Estimated by a model fitted to DFT

compound	method	remark	work per unit area to separate the interface into two free surfaces [J/m²]
P213 CoSi(100)/P4/mmm TiAl(110) interface	ML-r²SCAN+rVV10	-	3.47
Fm-3m Al(111)/Fm-3m SrCl2(111) interface	ML-r²SCAN+rVV10	this method failed a lab check: work of separation	0.29
P-43m Cu3TaS4(100)/Fd-3m ZnAl2O4(100) interface	ML-r²SCAN+rVV10	-	1.57
I-42m Cu2CdSnS4(001) on R-3m AgScO2(0001)	ML-r²SCAN+rVV10	-	1.37